Within ML-r2SCAN+U+rVV10, ZnAl2SnO5 in Pca21 is found to have a hole mass of 2.76 m0. Within ML-r2SCAN with HSE06 band edges, Co on Li's site in Li4Ta3NbO12 in R3 (remark: further charges may be stable) is found to have an ε(+1/0) − Ev of 4.28 eV. the Y–c-BN(001) interface was studied in ML-r2SCAN, where its interfacial energy γ equals 0.93 J m-2. Within ML-r2SCAN+rVV10, Si0.56P0.25Zr0.15Ta0.04O2.145 glass (remark: a learned potential made the glass) is found to have a density ρ of 2.86 g/cc. Within ML-r2SCAN, V2Mn6KTe3S3 in Pmmm is found to have a Drude plasma frequency calculated with r2SCAN of 1.47 eV. Within ML-HSE06 with spin–orbit coupling, the Ge0.875Si0.125/Ga0.6875Al0.3125As interface, strained to ZnSe (001) (remark: this method failed a lab check) is found to have a conduction band offset ΔEc (positive if lower in the first layer) of 0.18 eV. LaYGa2O6 in R-3c was studied in ML-r2SCAN, quasi-harmonic to first order, where its αV/3 at 300 K (r2SCAN) equals 9.1 10⁻⁶/K. Al3Ru on amorphous Al2O3 was studied in ML-r2SCAN (remark: a learned potential made the glass; this method failed a lab check), where its EWF equals 3.63 eV. Within ML-r2SCAN+rVV10, amorphous Si71Ba10B10Ti9 oxide (remark: a learned potential made the glass) is found to have a formation energy of -3.00 eV per atom. Within ML-r2SCAN+rVV10, Sr3GeI2 in C2/m is found to have a modulus of rigidity of 14.3 GPa. Within ML-HSE06, Sr10P6O24Se in P-3 is found to have an ion-clamped dielectric constant of 2.84. Within ML-r2SCAN, a single Au ↔ Zn site swap in γ2-AuZn3 (charge: 0) is found to have an energy cost of swapping two nearby atoms of 0.34 eV. Sc5Rh6Al in Immm was studied in ML-r2SCAN+rVV10, where its estimated band gap equals 0.00 eV. Within ML-r2SCAN+rVV10, YGe2SbSe6 in R3 (temperature: 300) is found to have a mean κ_lat at 300 K with no phonon–isotope scattering (r2SCAN phonon BTE) of 2.14 W/m·K. Within ML-r2SCAN, glassy Fe0.5Y0.27Zr0.04B0.19 (remark: a learned potential made the glass; the modulus is about 15% above a fully relaxed glass's) is found to have a Young's modulus of elasticity of 82 GPa. ZrIr3(100)/YSF(0001) was studied in ML-r2SCAN+rVV10 (remark: this method failed a lab check), where its ideal work of separation equals 1.28 J m-2. Within ML-r2SCAN+rVV10 with HSE06 band edges, Re(0001) on CaZrO3(001) is found to have an n-SBH of 1.64 eV. a-SiO2/(Ho,Ba)Ox/a-HfO2 (Ho:Ba = 75:25 in the interlayer) was studied in ML-r2SCAN (remark: a learned potential made the glass; this method failed a lab check; the HfO2 is largely crystalline), where its shift in threshold voltage equals -0.663 V. Within ML-HSE06, Br3MnF7 in P4/mbm is found to have an estimated band gap of 1.98 eV. Within ML-r2SCAN, Mg2OSe in Pmmn is found to have a bulk modulus of 91 GPa. Within ML-r2SCAN, Ga2Gd6PtO8 in Fm-3m is found to have a hole mass of 1.49 m0. Y-site Mg (MgY) in YSF in P4/nmm (in the growth regime where the defect forms most readily) was studied in ML-r2SCAN with HSE06 band edges (remark: further charges may be stable), where its formation energy ΔEf with the Fermi level at the center of the bandgap equals 1.32 eV. Within ML-r2SCAN+U, NiAlO5As in C2/c is found to have an estimated band gap of 3.22 eV. The O self-interstitial (O_i) in K4As2O5 in Cm was studied in ML-HSE06 (remark: further charges may be stable), where its ε(+1/0) − Ev equals 0.50 eV.